Task: estimate the ML-r²SCAN with HSE06 band edges result for interstitial Ga in Ca2GaNbO6 (space group C2/m) (remark: further charges may be stable).
Answer: ε(+/0) − E_v 4.44 eV

Q: What does ML-HSE06 give for S vacancy in Al4SeS5 (space group C2/m) (remark: further charges may be stable)?
A: The ε(+/0) − E_v is 1.54 eV.

Task: estimate the ML-r²SCAN with HSE06 band edges result for the point defect Co_{Mg} in magnesium titanate (space group R-3) (remark: further charges may be stable).
Answer: ε(+/0) − E_v 2.19 eV

Task: estimate the ML-HSE06 result for the point defect O_{F} in magnesium fluoride (space group P42/mnm) (remark: further charges may be stable).
Answer: ε(+/0) − E_v 1.31 eV

Task: estimate the ML-HSE06 result for the point defect Al_{i} in ordered Ga0.5Al1.5O3 (space group Cm) (remark: further charges may be stable).
Answer: ε(+/0) − E_v 5.86 eV

Q: What does ML-HSE06 give for vanadium replacing Mg in AgMg2AlS4 (space group I-42m) (remark: further charges may be stable)?
A: The ε(+/0) − E_v is 1.59 eV.

Q: What does ML-HSE06 give for the point defect Dy_{Sr} in Sr2Mg2Cu4Se7O (space group Pnnm) (remark: further charges may be stable; 4f levels left out)?
A: The ε(+/0) − E_v is 1.18 eV.

Q: What does ML-DD-RSH-CAM give for the point defect V_{Bi} in Zr2Pt2AuBi (space group I-42d) (remark: further charges may be stable)?
A: The ε(+/0) − E_v is 0.33 eV.

Task: estimate the ML-DD-RSH-CAM result for the point defect S_{Se} in ordered GeSe0.5S0.5 (space group P3m1) (remark: further charges may be stable).
Answer: ε(+/0) − E_v 0.01 eV

Task: estimate the ML-r²SCAN+rVV10 with HSE06 band edges result for Sb vacancy in Ba2SbF (space group P21/c) (remark: further charges may be stable).
Answer: ε(+/0) − E_v 1.53 eV

Q: What does ML-HSE06 give for Gd on Mg's site in Mg2NF (space group Fd-3m) (remark: further charges may be stable; 4f levels left out)?
A: The ε(+/0) − E_v is 3.35 eV.

Task: estimate the ML-PBE0 result for the point defect Sb_{Zn} in zinc oxide (space group P63mc) (remark: further charges may be stable).
Answer: ε(+/0) − E_v 2.98 eV